Read every value below as a machine-learned estimate of what the stated method would give, not as a calculation or measurement. Some random noise has been added.

For SiGe with a single P atom replacing Si sitting right next to an extra Cu atom between lattice sites, the ML-estimated HSE06 pair binding strength (energy by which the neutral pair lies below its separate neutral constituents) is 0.6 eV.
Method: ML-estimated HSE06; property: neutral-pair binding energy (positive when the pair is more stable than its separate neutral parts); structure: a single N interstitial next to one Se atom in place of a host Ge atom in SiGe (F-43m); value: 1.8 eV.
For the binding energy (neutral pair relative to its separate neutral parts, positive if bound) of a defect pair in Ge with Ga on a host lattice site next to one Mn atom in an interstitial position, ML-estimated HSE06 yields 1.3 eV.
The cumulative binding energy for the Se2GaV complex in Ge (remark: all defects neutral), according to ML-estimated HSE06, is 4.7 eV.
The predicted neutral-interstitial binding energy for a single Cl interstitial trapped by a vacant site bordered by four In in substitutional positions in germanium, using ML-estimated HSE06, is 3.7 eV.
According to ML-estimated HSE06, the neutral complex binding energy for the 1NN complex of Co at an interstitial site with the Zn-on-Ge substitution in Ge (Fd-3m) equals 1.2 eV.
Going by ML-estimated HSE06, the interstitial-to-cluster binding energy for Ge (Fd-3m) containing one Hf atom in an interstitial position attached to a vacant site bordered by one N in substitutional positions (remark: all defects neutral) should be about 4.9 eV.
